# Values estimated by a neural network for materials that may not exist

| formula | symmetry | case | functional | remark | result |
|---|---|---|---|---|---|
| amorphous niobium bismuth silicon oxide (Nb0.52Bi0.42Si0.06O2.05) | - | - | ML-r2SCAN | a learned potential made the glass | ε(0) 26.0 |
| Sc3In10Fe3O24 | P3m1 | - | ML-r2SCAN and HSE06 | - | static εr 13.9 |
| AuPtIn | P-62m | - | ML-r2SCAN | - | electron-phonon resistivity at 300 K 11.0 μΩ-cm |
| Ag2V2O7 | C2/m | - | ML-r2SCAN | - | formation energy -1.63 eV atom⁻¹ |
| SrBiS2F | P4/nmm | (100) facet, from the bulk band edges | ML-r2SCAN+rVV10 | - | E_vac − E_VBM 4.98 eV |
| Na10Mg3Ta6V4Cd2O35 | P42/mnm | (100) facet, from the bulk band edges | ML-r2SCAN | - | E_vac − E_VBM 6.03 eV |
| Ag3RuCl6 | R3 | neutral Cl vacancy, Cl-rich | ML-r2SCAN+rVV10 | - | defect formation enthalpy ΔHf 2.32 eV |
| ZnGeO3 | R-3 | gadolinium dopant on a zinc site (GdZn) | ML-HSE06 | further charges may be stable; 4f levels left out | (+/0) CTL above the VBM 4.52 eV |